Machine-learning estimates, not calculations

Within estimated DFT-HSE06, the fluorine–tin complex (F_O–Sn_Ti) in anatase (TiO₂) is found to have a binding energy (positive if they attract) (Fermi level at mid-gap) of -0.03 eV. Zrᵢ migration in monoclinic Al₂O₃ (C2/m) (θ-phase, net charge 0) was studied in estimated DFT-r2SCAN, where its migration barrier equals 0.92 eV. Within ML-estimated DFT-HSE06, the aluminum–vacancy complex (Al_Zr–V_Zr) in monoclinic ZrO₂ is found to have a binding energy (positive if they attract) (Al_Zr(0) + v_Zr(0) → Al_Zr–v_Zr(0)) of 1.09 eV. Within ML-estimated DFT-HSE06, the boron–tellurium complex (B_Hf–Te_O) in monoclinic HfZrO₄ (Pc) (alloy with ordered site occupancy) is found to have a binding energy (positive if they attract) (between neutral defects) of 3.16 eV. Boron replacing silicon next to interstitial vanadium in sinoite (Si₂N₂O) was studied in ML-DFT-HSE06, where its binding energy (positive if they attract) (between neutral defects) equals 4.78 eV. Within ML-DFT-HSE06, Ba on Hf's site next to Mn on Hf's site in monoclinic HfO2 (P21/c) is found to have a binding energy (positive if they attract) (Fermi level at the conduction band's bottom) of -0.95 eV. The germanium–sulfur complex (Ge_C–S_C) in 4H-SiC (P6₃mc) was studied in surrogate DFT-HSE06, where its binding energy (positive if they attract) (between neutral defects) equals -0.09 eV. Within estimated DFT-HSE06, the tellurium–lithium complex (Te_Ge–Liᵢ) in diamond-cubic Ge (Fd3̄m) (remark: shallow levels aren't counted) is found to have a transition level above valence band (+3/+1) of 0.44 eV. The copper–sulfur complex (Cu_Si–S_O) in α-quartz SiO₂ was studied in surrogate DFT-HSE06 (remark: shallow levels aren't counted), where its transition level below conduction band (+3/+2) equals 7.22 eV. Within estimated DFT-HSE06, the iron–phosphorus complex (Fe_Si–P_Si) in zircon (ZrSiO₄) is found to have a binding energy (positive if they attract) (Fermi level at mid-gap) of 0.39 eV. Within ML-DFT-HSE06, the zirconium–hydrogen complex (Zr_Be–Hᵢ) in alpha-BeO (remark: shallow levels aren't counted) is found to have a transition level below conduction band (+1/0) of 2.36 eV. The carbon–nickel complex (C_Ga–Niᵢ) in wurtzite GaN was studied in ML-estimated DFT-HSE06 (remark: shallow levels aren't counted), where its transition level above valence band (+3/+2) equals 0.41 eV. Asᵢ migration in cubic ZnS (F4̄3m) (zinc-blende, triply positive) was studied in ML-DFT-r2SCAN, where its migration barrier equals 1.16 eV. The carbon–lithium complex (C_As–Li_Ga) in zinc-blende GaAs was studied in ML-predicted DFT-HSE06, where its binding energy (positive if they attract) (C_As(-1) + Li_Ga(-2) → C_As–Li_Ga(-3)) equals -0.72 eV. Niᵢ migration in cubic Si (Fd3̄m) (diamond-cubic, singly positive) was studied in ML-estimated DFT-r2SCAN, where its migration barrier equals 0.19 eV. The sodium–fluorine complex (Na_Cd–Fᵢ) in sphalerite-type CdTe was studied in estimated DFT-HSE06 (remark: shallow levels aren't counted), where its transition level below conduction band (-1/-2) equals 0.91 eV. The carbon–fluorine complex (C_O–F_O) in hexagonal La₂O₃ (P3̄m1) was studied in ML-DFT-HSE06, where its binding energy (positive if they attract) (C_O(+2) + F_O(+1) → C_O–F_O(+3)) equals -0.18 eV. Within ML-estimated DFT-HSE06, Hf on Ce's site next to W on Ce's site in ceria (CeO2) (Fm-3m) is found to have a binding energy (positive if they attract) (Hf_Ce(0) + W_Ce(+1) → Hf_Ce–W_Ce(+1)) of 0.26 eV. Within ML-DFT-HSE06, the scandium–zirconium complex (Sc_In–Zr_In) in zinc-blende InP (F4̄3m) is found to have a binding energy (positive if they attract) (Fermi level at mid-gap) of 0 eV. The tellurium–chlorine complex (Te_O–Clᵢ) in monoclinic Ga₂O₃ was studied in ML-predicted DFT-HSE06, where its binding energy (positive if they attract) (Te_O(+2) + Cl_i(+1) → Te_O–Cl_i(+3)) equals -0.02 eV. Interstitial Na next to interstitial Ni in C (Fd-3m) was studied in surrogate DFT-HSE06 (remark: shallow levels aren't counted), where its transition level above valence band (+1/0) equals 3.15 eV. Pt migration by the interstitial mechanism in SnO (P4/nmm) (tetragonal, charge 0) was studied in ML-estimated DFT-r2SCAN, where its migration barrier equals 0.87 eV. Within surrogate DFT-HSE06, the phosphorus–silicon complex (P_In–Si_O) in bixbyite In₂O₃ (Ia3̄) (remark: shallow levels aren't counted) is found to have a transition level above valence band (+1/0) of 2.32 eV. As migration by the interstitial mechanism in HfSiO4 (I41/amd) (zircon-type, charge +5) was studied in ML-estimated DFT-r2SCAN, where its migration barrier equals 1.48 eV. The manganese–silicon complex (Mn_Ge–Si_Ge) in quartz-type GeO₂ was studied in ML-predicted DFT-HSE06, where its binding energy (positive if they attract) (Fermi level at the conduction band's bottom) equals 0.15 eV. Within surrogate DFT-HSE06, the oxygen–tin complex (O_N–Sn_Al) in wurtzite AlN is found to have a binding energy (positive if they attract) (O_N(+1) + Sn_Al(-1) → O_N–Sn_Al(0)) of 2 eV. The lithium–oxygen complex (Li_Zn–O_Zn) in wurtzite ZnO was studied in ML-estimated DFT-HSE06, where its binding energy (positive if they attract) (Li_Zn(-1) + O_Zn(+1) → Li_Zn–O_Zn(0)) equals 0.97 eV. The boron–chromium complex (B_Ge–Crᵢ) in zinc-blende SiGe (alloy with ordered site occupancy) was studied in ML-DFT-HSE06, where its binding energy (positive if they attract) (between neutral defects) equals 1.34 eV. Within ML-predicted DFT-r2SCAN, Auᵢ migration in rhombohedral LaAlO₃ (R3̄c) (rhombohedral, singly positive) is found to have a migration barrier of 1.11 eV. Within estimated DFT-HSE06, the barium–nitrogen complex (Ba_Mo–N_S) in molybdenite (MoS₂) (P6₃/mmc) (remark: shallow levels aren't counted) is found to have a transition level above valence band (0/-1) of 0.35 eV.